Surrogate-model predictions for real and hypothetical materials

ML-r2SCAN meta-GGA predicts that YPt2GeFe (space group I4mm) has an average sound velocity of 2.28 km s⁻¹.
ML-r2SCAN meta-GGA gives C4TeSe2 (space group P1) an average sound velocity of 1.85 km s⁻¹.
ML-r2SCAN meta-GGA predicts that Y6Ta6CCl2O4 (space group Pmm2) has an average sound velocity of 3.07 km s⁻¹.
ML-r2SCAN meta-GGA predicts that rhombohedral Ni6V7 (space group R-3m, No. 166) has an average sound velocity of 4.00 km s⁻¹.
ML-r2SCAN meta-GGA gives hexagonal Zr6ZnGa2 (space group P-62m, No. 189) an average sound velocity of 3.17 km s⁻¹.
ML-r2SCAN meta-GGA gives tetragonal Ag5ZnIn (space group P4/mmm, No. 123) an average sound velocity of 1.67 km s⁻¹.
ML-r2SCAN meta-GGA gives orthorhombic GdFeSi2Ni4 (space group Cmcm, No. 63) an average sound velocity of 3.42 km s⁻¹.
ML-r2SCAN meta-GGA predicts that monoclinic Cd9Si2SnAs6S6 (space group Cm, No. 8) has an average sound velocity of 2.37 km s⁻¹.
ML-r2SCAN meta-GGA gives cubic CoTeSe (space group P2_13, No. 198) an average sound velocity of 2.95 km s⁻¹.
ML-r2SCAN meta-GGA gives Ni5Ag3 (space group Fmm2) an average sound velocity of 2.63 km s⁻¹.
ML-r²SCAN+U gives triclinic Al2Ni2O7 (space group P-1, No. 2) an average sound velocity of 5.34 km s⁻¹.
ML-r2SCAN meta-GGA gives tetragonal Pd9BiSb2 (space group P4/mmm, No. 123) an average sound velocity of 1.87 km s⁻¹.
ML-r2SCAN meta-GGA gives rhombohedral Ti8Ni2Ru (space group R-3m, No. 166) an average sound velocity of 3.52 km s⁻¹.
ML-r2SCAN meta-GGA predicts that rhombohedral Sr6Ta6Ga3Ag18Mo8As3 (space group R-3m, No. 166) has an average sound velocity of 2.26 km s⁻¹.
ML-r2SCAN meta-GGA predicts that tetragonal CoPtPd5 (space group P4/mmm, No. 123) has an average sound velocity of 2.55 km s⁻¹.
ML-r2SCAN meta-GGA gives orthorhombic Sr3PrCrSn2 (space group Imm2, No. 44) an average sound velocity of 2.36 km s⁻¹.
ML-r2SCAN meta-GGA predicts that cubic SnIr4Pd (space group F-43m, No. 216) has an average sound velocity of 2.67 km s⁻¹.
ML-r2SCAN meta-GGA gives tetragonal Nb2VAg9 (space group P4/mmm, No. 123) an average sound velocity of 2.25 km s⁻¹.
ML-r2SCAN meta-GGA predicts that LaNi3Cu2 (space group Cmmm) has an average sound velocity of 2.89 km s⁻¹.
ML-r²SCAN+rVV10 gives monoclinic Ag2ReBr6 (space group C2/m, No. 12) an average sound velocity of 1.27 km s⁻¹.
ML-r2SCAN meta-GGA predicts that orthorhombic CaMnHf2Se6 (space group P2_12_12_1, No. 19) has an average sound velocity of 2.29 km s⁻¹.
ML-r²SCAN+rVV10 gives triclinic ZrVS4 (space group P-1, No. 2) an average sound velocity of 2.67 km s⁻¹.
ML-r2SCAN meta-GGA predicts that tetragonal La3ScZn4 (space group P4/mmm, No. 123) has an average sound velocity of 2.28 km s⁻¹.
ML-r2SCAN meta-GGA gives K2Hf3OF12 (space group R-3m) an average sound velocity of 2.83 km s⁻¹.
ML-r2SCAN meta-GGA gives cubic Sr3Rh4Zn4 (space group I-43m, No. 217) an average sound velocity of 2.64 km s⁻¹.
ML-r2SCAN meta-GGA predicts that cubic GdN2 (space group Fm-3m, No. 225) has an average sound velocity of 3.15 km s⁻¹.
ML-r2SCAN meta-GGA gives Na2SrLa2NbO7 (space group R-3m) an average sound velocity of 3.30 km s⁻¹.
ML-r²SCAN+rVV10 predicts that orthorhombic SrBaZnSbP (space group Cmc2_1, No. 36) has an average sound velocity of 2.51 km s⁻¹.
ML-r2SCAN meta-GGA predicts that cubic BaSrZnMoO6 (space group F-43m, No. 216) has an average sound velocity of 3.61 km s⁻¹.
ML-r2SCAN meta-GGA gives triclinic K4ZrO4 (space group P-1, No. 2) an average sound velocity of 2.59 km s⁻¹.
ML-r2SCAN meta-GGA predicts that orthorhombic FeRuP2 (space group Pmc2_1, No. 26) has an average sound velocity of 4.57 km s⁻¹.
ML-r2SCAN meta-GGA predicts that Y6RhTe2S3 (space group C2/m) has an average sound velocity of 3.06 km s⁻¹.